Calculated results with some random noise added

polar orthorhombic hafnia (Pca21, no. 29), defect pair of a tantalum-on-hafnium substitution and a lanthanum-on-hafnium substitution by approximate HSE06 (remark: some electrons of La_Hf–Ta_Hf(-5) may be the host's own; La_Hf–Ta_Hf(-5) may not be converged; some electrons of Ta_Hf(-4) may be the host's own) → binding energy E_b (positive means attraction) for La_Hf[-1] + Ta_Hf[-4] -> (La_Hf–Ta_Hf)[-5] -0.04 eV
β-gallium(III) oxide (C2/m, no. 12), defect pair of a magnesium-on-gallium substitution and an aluminum-on-gallium substitution by approximate HSE06 → binding energy E_b (positive means attraction) for Al_Ga[0] + Mg_Ga[+1] -> (Al_Ga–Mg_Ga)[+1] 0.41 eV